Approximate values from a learned model (not simulated directly)

VH$_{22}$C$_{12}$NO$_{4}$ (P1) / ML-r2SCAN+rVV10 / mean electron effective mass 27.4 electron masses
GaVO4 (Cmcm) / ML-r²SCAN / mean electron effective mass 4.1 electron masses
Ga$_{2}$K$_{4}$Te$_{7}$ (Cmmm) / ML-r2SCAN+rVV10 / mean electron effective mass 0.48 electron masses
TiBa$_{3}$O$_{5}$ (I4/mcm) / ML-r²SCAN / mean electron effective mass 1.69 electron masses
SnAc$_{2}$Br$_{8}$ (C2/m) / ML-r2SCAN+rVV10 / mean electron effective mass 1.22 electron masses
CdTeO$_{4}$·H$_{2}$O (P2$_{1}$/c) / ML-r²SCAN / mean electron effective mass 0.40 electron masses
Sn$_{2}$NbScO$_{6}$ (P2$_{1}$/c) / ML-r2SCAN+rVV10 / mean electron effective mass 1.03 electron masses
ordered Cs$_{1.5}$Na$_{0.5}$F$_{3}$ (I4/mmm) / ML-r²SCAN / mean electron effective mass 9.2 electron masses
Cs3PaSe4 (Cmmm) / ML-r2SCAN+rVV10 / mean electron effective mass 7.3 electron masses
AlSiPSe (P3m1) / ML-r2SCAN+rVV10 / mean electron effective mass 0.49 electron masses
strontium disulfide (Pa$\bar{3}$) / ML-r2SCAN+rVV10 / mean electron effective mass 1.61 electron masses
MgYLa$_{2}$AcCaO$_{8}$ (Pmm2) / ML-r2SCAN+U / mean electron effective mass 0.96 electron masses
Pb$_{2}$Bi$_{4}$LuClO$_{11}$ (P$\bar{1}$) / ML-r²SCAN / mean electron effective mass 0.64 electron masses
Tb(IO$_{3}$)$_{3}$·2H$_{2}$O (P$\bar{1}$) / ML-r2SCAN+rVV10 / mean electron effective mass 2.19 electron masses
GaCuNa$_{2}$F$_{8}$ (R32) / ML-r²SCAN / mean electron effective mass 25.7 electron masses
CeMgTl$_{2}$S$_{4}$ (P2/m) / ML-r2SCAN+rVV10 / mean electron effective mass 17.2 electron masses
HgK$_{2}$Se (Fm$\bar{3}$m) / ML-r2SCAN+rVV10 / mean electron effective mass 0.40 electron masses
LaY2BiSb2O12 (Cmmm) / ML-r²SCAN / mean electron effective mass 0.49 electron masses
AlTaSc$_{4}$O$_{10}$ (P1) / ML-r²SCAN / mean electron effective mass 3.6 electron masses
C$_{12}$H$_{28}$Cd$_{3}$N$_{30}$O$_{2}$ (C2) / ML-r2SCAN+rVV10 / mean electron effective mass 2.9 electron masses
C$_{10}$H$_{12}$Br$_{4}$InSb$_{2}$ (C2/c) / ML-r2SCAN+rVV10 / mean electron effective mass 2.09 electron masses
RuOsF$_{6}$ (R$\bar{3}$) / ML-r²SCAN / mean electron effective mass 7.5 electron masses
InZnKSe$_{3}$ (Cmcm) / ML-HSE06 with spin-orbit coupling where it matters, over all directions / mean electron effective mass 0.219 electron masses
Cr$_{8}$Zn$_{4}$ZrPu$_{3}$Se$_{24}$ (P$\bar{1}$) / ML-r2SCAN+rVV10 / mean electron effective mass 5.9 electron masses
C$_{12}$H$_{18}$IIrO (Pc) / ML-r2SCAN+rVV10 / mean electron effective mass 6.6 electron masses
B$_{6}$H$_{14}$N$_{4}$Pd$_{2}$ (P$\bar{1}$) / ML-r2SCAN+rVV10 / mean electron effective mass 1.41 electron masses
Co$_{3}$Cs$_{2}$S$_{4}$ (Ibam) / ML-r²SCAN / mean electron effective mass 3.6 electron masses
Hf$_{2}$AgI$_{6}$ (P$\bar{1}$) / ML-r2SCAN+U+rVV10 / mean electron effective mass 2.08 electron masses
C$_{11}$H$_{12}$N$_{4}$ (P1) / ML-r2SCAN+rVV10 / mean electron effective mass 5.0 electron masses
Tl$_{2}$Nb$_{2}$BrP$_{7}$O$_{24}$ (P2$_{1}$/m) / ML-r²SCAN / mean electron effective mass 6.6 electron masses
MgRa$_{2}$Se$_{3}$ (P$\bar{3}$m1) / ML-r2SCAN+rVV10 / mean electron effective mass 0.42 electron masses
Ca3Cr2O8 (C2) / ML-r2SCAN+U / mean electron effective mass 8.8 electron masses